Machine-learning estimates, not calculations

Crystal; Functional; Remark; Result
film of LaRh(111) (Cmcm) on TaP(001) (I4₁md); ML-predicted r2SCAN+rVV10; -; interface separation energy 3.28 J/m2
Tl(0001)/diamond-type C(110) stack; ML-predicted r2SCAN+rVV10; this method failed its lab check; work of interfacial separation per unit area 1.58 J/m2
film of Tc(0001) (P6₃/mmc) on Ta₂B(211) (I4/mcm); ML-predicted r2SCAN+rVV10; -; interface separation energy 5.47 J/m2
CuAu(101)/Nb₂O₅(110) stack; ML-predicted r2SCAN+rVV10; this method failed a lab check: a work of adhesion's change between two substrates; work of interfacial separation per unit area 0.78 J/m2
film of BaI₂(100) (Pnma) on Ta₃I₇(001) (Cmce); ML-predicted r2SCAN+rVV10; -; interface separation energy 0.27 J/m2
film of TiAl₃(001) (I4/mmm) on LaSeF(101̄0) (P6₃/mmc); ML-predicted r2SCAN+rVV10; this method failed a lab check: work of separation; interface separation energy 0.8 J/m2